CaCr6La (#25) by ML-r2SCAN meta-GGA -> plasma energy 1.67 eV
CaHg3O12Ti4 (#146) by ML-r2SCAN meta-GGA -> average electron effective mass 0.71 m_e
C4H7O4N7 (#2), N–H exchange defect, charge: 0 by ML-r2SCAN meta-GGA -> E_f (close antisite pair) 0.67 eV
Ba2CdO6U (#225), V_O migration, ion charge: -2, path: the easiest by ML-r2SCAN on a learned potential's paths -> migration energy ΔEm 0.65 eV